A fitted model's guesses for materials that may not exist (not first-principles results).

ML-r2SCAN with hybrid band edges run on interface between amorphous MgSiO3 and InGaSb2 (remark: a learned potential made the glass; this method failed a lab check) finished: conduction band offset Ec(insulator) − Ec(semiconductor) = 3.7 eV
ML-r2SCAN with hybrid band edges run on amorphous Tb0.8Si0.2O1.6 on 3C-SiC (remark: a learned potential made the glass; this method failed a lab check; 4f levels left out) finished: conduction band offset Ec(insulator) − Ec(semiconductor) = 3.0 eV
ML-r2SCAN with hybrid band edges run on interface between amorphous Lu2O3 and AlGaAs2 (remark: a learned potential made the glass; this method failed a lab check) finished: conduction band offset Ec(insulator) − Ec(semiconductor) = 1.1 eV
ML-r2SCAN with hybrid band edges run on interface between amorphous Ba0.6La0.4O1.2 and SiGe (remark: a learned potential made the glass; this method failed a lab check) finished: conduction band offset Ec(insulator) − Ec(semiconductor) = 1.4 eV
ML-r2SCAN with hybrid band edges run on interface between amorphous Nb0.6Y0.4O2.1 and GaN (remark: a learned potential made the glass; this method failed a lab check) finished: conduction band offset Ec(insulator) − Ec(semiconductor) = 1.0 eV
ML-r2SCAN with hybrid band edges run on interface between amorphous Y0.6Be0.4O1.3 and 4H-SiC (remark: a learned potential made the glass; this method failed a lab check) finished: conduction band offset Ec(insulator) − Ec(semiconductor) = 0.6 eV
ML-r2SCAN with hybrid band edges run on interface between amorphous Zr0.7Nb0.3O1.31N0.56 and 4H-SiC (remark: a learned potential made the glass; this method failed a lab check) finished: conduction band offset Ec(insulator) − Ec(semiconductor) = -0.7 eV
ML-r2SCAN with hybrid band edges run on interface between amorphous Y0.7La0.3O1.5 and 1L-MoS2 (remark: a learned potential made the glass; this method failed a lab check) finished: conduction band offset Ec(insulator) − Ec(semiconductor) = 3.6 eV
ML-r2SCAN with hybrid band edges run on interface between amorphous Ge0.6Ga0.4O1.8 and GaN (remark: a learned potential made the glass; this method failed a lab check) finished: conduction band offset Ec(insulator) − Ec(semiconductor) = 0.8 eV
ML-r2SCAN with hybrid band edges run on interface between amorphous ErInO3 and 4H-SiC (remark: a learned potential made the glass; this method failed a lab check; 4f levels left out) finished: conduction band offset Ec(insulator) − Ec(semiconductor) = -1.4 eV
ML-r2SCAN with hybrid band edges run on amorphous Ga0.8Zr0.2O1.6 on SiGe (remark: a learned potential made the glass; this method failed a lab check) finished: conduction band offset Ec(insulator) − Ec(semiconductor) = 0.3 eV
ML-r2SCAN with hybrid band edges run on interface between amorphous P0.5Sc0.5O1.22N0.52 and 1L-WS2 (remark: a learned potential made the glass; this method failed a lab check) finished: conduction band offset Ec(insulator) − Ec(semiconductor) = 2.1 eV
ML-r2SCAN with hybrid band edges run on interface between amorphous Sr0.5Ti0.5O0.91N0.39 and GaN (remark: a learned potential made the glass; this method failed a lab check) finished: conduction band offset Ec(insulator) − Ec(semiconductor) = 1.3 eV
ML-r2SCAN with hybrid band edges run on interface between amorphous Hf0.9La0.1O1.67N0.19 and GaN (remark: a learned potential made the glass; this method failed a lab check) finished: conduction band offset Ec(insulator) − Ec(semiconductor) = 1.6 eV
ML-r2SCAN with hybrid band edges run on amorphous Nd1O0.33N0.78 on 4H-SiC (remark: a learned potential made the glass; this method failed a lab check; 4f levels left out) finished: conduction band offset Ec(insulator) − Ec(semiconductor) = -0.9 eV
ML-r2SCAN with hybrid band edges run on interface between amorphous Y0.6Nb0.4O1.16N0.5 and GaN (remark: a learned potential made the glass; this method failed a lab check) finished: conduction band offset Ec(insulator) − Ec(semiconductor) = 0.7 eV
ML-r2SCAN with hybrid band edges run on amorphous Nb1O1.82N0.45 on 4H-SiC (remark: a learned potential made the glass; this method failed a lab check) finished: conduction band offset Ec(insulator) − Ec(semiconductor) = -0.6 eV
ML-r2SCAN with hybrid band edges run on interface between amorphous TiO1.45N0.36 and 1L-MoS2 (remark: a learned potential made the glass; this method failed a lab check) finished: conduction band offset Ec(insulator) − Ec(semiconductor) = 0.3 eV
ML-r2SCAN with hybrid band edges run on interface between amorphous Ge0.6Al0.4O1.8 and 1L-MoS2 (remark: a learned potential made the glass; this method failed a lab check) finished: conduction band offset Ec(insulator) − Ec(semiconductor) = 1.0 eV
ML-r2SCAN with hybrid band edges run on interface between amorphous P0.8Y0.2O2.3 and GaN (remark: a learned potential made the glass; this method failed a lab check) finished: conduction band offset Ec(insulator) − Ec(semiconductor) = 4.6 eV
ML-r2SCAN with hybrid band edges run on interface between amorphous Hf0.8Al0.2O1.38N0.35 and Si (remark: a learned potential made the glass; this method failed a lab check) finished: conduction band offset Ec(insulator) − Ec(semiconductor) = 1.2 eV
ML-r2SCAN with hybrid band edges run on amorphous Ge2Y2O9 on InAlAs2 (remark: a learned potential made the glass; this method failed a lab check) finished: conduction band offset Ec(insulator) − Ec(semiconductor) = 1.2 eV
ML-r2SCAN with hybrid band edges run on amorphous Al0.6Ba0.4O1.3 on monolayer MoTe2 (remark: a learned potential made the glass; this method failed a lab check) finished: conduction band offset Ec(insulator) − Ec(semiconductor) = 2.7 eV
ML-r2SCAN with hybrid band edges run on interface between amorphous Ta0.9La0.1O2.4 and 1L-MoS2 (remark: a learned potential made the glass; this method failed a lab check) finished: conduction band offset Ec(insulator) − Ec(semiconductor) = 1.3 eV